Estimates, from a fitted model

# ML-estimated melting temperature T_m [K]; ML-estimated Debye temperature Θ_D [kelvin]; ML-estimated formation enthalpy per atom [eV/atom]; ML-estimated linear thermal expansion coefficient [10⁻⁶/K]
Lu₂₆Al₉Ru₈, 1402, 225, -0.49, 11.1
ErPdSi₄, 1447, 413, -0.55, 10.6
KYbZnO3, 1808, 355, -2.6, 12.5
Si₂Pt₅, 1501, 258, -0.61, 10.7
Yb₃Al₂, 1103, 201, -0.36, 18.7
YbTl9P6, 779, 143, -0.16, 17.4
CeSb₂Ir₂, 1848, 237, -0.78, 10.7
Cl₆Li₃Y, 808, 281, -2.3, 32.1
Ta2Se5, 1427, 187, -0.78, 12.3
Cs₃PrBr₆ (Fm3̄m), 1047, 113, -2.2, 33.4
Y₂Cu, 1078, 222, -0.19, 14.8
Yb₂₄Zn₉Kr₂, 892, 148, -0.29, 23.6
K₃YTe₃, 1159, 154, -1.4, 24.7
KSrF₃, 1372, 336, -3.7, 23.3
LiCl₀.₉₂Br₀.₀₈, 844, 386, -2.1, 45.1
B₅O₇Cl, 870, 537, -2.5, 18.5